Values estimated by a neural network for known or invented materials (not first-principles results)

[ML-r²SCAN] TaCoSn (F-43m): max. longitudinal piezo coefficient d = 9.1 pC/N
[ML-r2SCAN and PBEsol+U] PdVTiO6 (P4_2nm): max. longitudinal piezo coefficient d = 3.1 pC/N
[ML-r²SCAN] Sr3Cu8SiGeMo3S16 (I-42m): max. longitudinal piezo coefficient d = 4.7 pC/N
[ML-r²SCAN] CaIn2TiO6 (R3): max. longitudinal piezo coefficient d = 8.8 pC/N
[ML-r2SCAN+rVV10 and r2SCAN] Na3Sr3GaP4 (P63mc): max. longitudinal piezo coefficient d = 6.1 pC/N
[ML-r²SCAN] Li6AsS5I (Pmn2_1): max. longitudinal piezo coefficient d = 9.4 pC/N
[ML-r²SCAN] LaSmMoO6 (P312): max. longitudinal piezo coefficient d = 6.5 pC/N
[ML-r2SCAN+rVV10 and r2SCAN] LiMg2BiTe (I212121): max. longitudinal piezo coefficient d = 1.2 pC/N
[ML-r²SCAN] AuInN2 (Cc): max. longitudinal piezo coefficient d = 5.3 pC/N
[ML-r²SCAN] ZrHf2O6 (Cm): max. longitudinal piezo coefficient d = 9.5 pC/N
[ML-r2SCAN+U] SrNiHfO6 (P312): max. longitudinal piezo coefficient d = 3.9 pC/N
[ML-r²SCAN] Ba2CaZnMo4O16 (I-4m2): max. longitudinal piezo coefficient d = 1.2 pC/N
[ML-r²SCAN] lithium hexafluorogermanate (P321): max. longitudinal piezo coefficient d = 1.0 pC/N
[ML-r²SCAN] Te4TiS4 (I-42m): max. longitudinal piezo coefficient d = 20.4 pC/N
[ML-r2SCAN+rVV10 and r2SCAN] RbScTlAuS2 (I-4m2): max. longitudinal piezo coefficient d = 6.9 pC/N
[ML-r²SCAN] CdGe4Te4Se (P1): max. longitudinal piezo coefficient d = 44.1 pC/N